Values estimated by a neural network.

When CaAgIr3 (space group P21/c) is calculated with ML-r2SCAN, the modulus of rigidity (G) is 57 GPa.
When rhombohedral ErTlSe2 (space group R-3m) is calculated with ML-r2SCAN+rVV10, the modulus of rigidity (G) is 28.1 GPa.
When LiY3NiSn6Pd2 (space group Cmmm) is calculated with ML-r2SCAN, the modulus of rigidity (G) is 37.8 GPa.
We ran ML-r2SCAN on rhombohedral Fe2CdGeP2 (space group R-3m) and found that its modulus of rigidity (G) is 37.4 GPa.
We ran ML-r2SCAN+rVV10 on tetragonal V2BaSb2 (space group P4/mbm) and found that its modulus of rigidity (G) is 31.3 GPa.
We ran ML-r2SCAN on orthorhombic NdAl2GaSi2Ni (space group Amm2) and found that its modulus of rigidity (G) is 63 GPa.
When monoclinic Nb2V9 (space group C2/m) is calculated with ML-r2SCAN, the modulus of rigidity (G) is 35.3 GPa.
When Ba5Sr10MgGa2Hg6 (space group Fmm2) is calculated with ML-r2SCAN, the modulus of rigidity (G) is 10.5 GPa.